Machine-learning estimates, not calculations

4H-SiC (space group P63mc), V_Si–Lu_C complex by ML-estimated HSE06 (remark: shallow levels aren't counted) -> ε(−3/−2) − Ev 3 eV
w-AlN, O_i–I_N complex by ML-HSE06 (remark: shallow levels aren't counted) -> ε(−2/0) − Ev 5.31 eV
diamond (C), Fe_i–C_i complex by surrogate HSE06 (remark: shallow levels aren't counted) -> ε(+1/+2) − Ev 0.21 eV
tetragonal rutile SnO2, Cu_i–C_O complex by ML-estimated HSE06 (remark: shallow levels aren't counted) -> ε(−1/0) − Ev 2.77 eV
low quartz (SiO2), O_i–F_O complex by ML-estimated HSE06 (remark: shallow levels aren't counted) -> ε(0/+1) − Ev 1.49 eV
wurtzite GaN, P_N–P_Ga complex by ML-predicted HSE06 (remark: shallow levels aren't counted) -> ε(0/+2) − Ev 2.73 eV
monoclinic ZrO2, Cr_i–La_Zr complex by ML-HSE06 (remark: shallow levels aren't counted) -> ε(−2/−1) − Ev 4.96 eV
HfO2 (space group Pca21), Ag on Hf's site next to Sn on Hf's site by ML-HSE06 (remark: shallow levels aren't counted) -> ε(−1/0) − Ev 0.91 eV
corundum (Al2O3), V_Al–Na_Al complex by ML-HSE06 (remark: shallow levels aren't counted) -> ε(0/+1) − Ev 1 eV
Si2N2O (space group Cmc21), Si_i–Cl_O complex by surrogate HSE06 (remark: shallow levels aren't counted) -> ε(+1/+3) − Ev 1.96 eV